Estimated by a model fitted to DFT

- Cr2AlC(0001)/TiSi2(010) [Fddd] interface: ML-predicted r2SCAN+rVV10 interface separation energy 4.75 J/m^2
- PdCoO2(0001)/La10Si8O3(10-10) interface: ML-predicted r2SCAN+rVV10 interface separation energy 4.14 J/m^2
- Co(0001)/aluminium diboride-structured ScB2(10−11) interface: ML-predicted r2SCAN+rVV10 (remark: this method has passed no lab check, and failed one on pairs that react) work of interfacial separation per unit area 3.95 J/m^2
- TiO(20-1)/RhSi(100) interface: ML-predicted r2SCAN+rVV10 interface separation energy 2.58 J/m^2
- Fm-3m InTe(100) on P4/nmm Ba2OTe(001): ML-predicted r2SCAN+rVV10 (remark: this method failed a lab check: work of separation) interface separation energy 0.44 J/m^2
- LiPb(01-12)/Nb5Te4(100) interface: ML-predicted r2SCAN+rVV10 interface separation energy 0.41 J/m^2
- CuAu(101)/rock salt-structured VN(001) interface: ML-predicted r2SCAN+rVV10 (remark: this method has passed no lab check, and failed one on pairs that react) work of interfacial separation per unit area 1.54 J/m^2
- Cmcm LaRh(010) on P4/nmm CuMnAs(001): ML-predicted r2SCAN+rVV10 interface separation energy 2.39 J/m^2
- Y(0001)/B-type pentoxide-structured Nb2O5(100) interface: ML-predicted r2SCAN+rVV10 (remark: this method failed a lab check: a work of adhesion's change between two substrates) work of interfacial separation per unit area 3.79 J/m^2
- YRh2(111)/RbTbS2(10-14) interface: ML-predicted r2SCAN+rVV10 (remark: this method failed a lab check: work of separation) interface separation energy 1.61 J/m^2
- Ti5Te4(110)/Sr3V2O8(01-12) interface: ML-predicted r2SCAN+rVV10 (remark: this method failed a lab check: work of separation) interface separation energy 0.84 J/m^2
- VN(100)/HfN(100) interface: ML-predicted r2SCAN+rVV10 interface separation energy 2.04 J/m^2
- Tl(10-10)/PtSi(011) interface: ML-predicted r2SCAN+rVV10 interface separation energy 1.49 J/m^2
- HgIn(01-12)/Nb3Au(100) interface: ML-predicted r2SCAN+rVV10 interface separation energy 2.53 J/m^2
- NdTe(100)/La10Si8O3(10-10) interface: ML-predicted r2SCAN+rVV10 interface separation energy 1.24 J/m^2
- P63/mmc Mg(0001) on P42/mnm IrO2(110): ML-predicted r2SCAN+rVV10 interface separation energy 3.56 J/m^2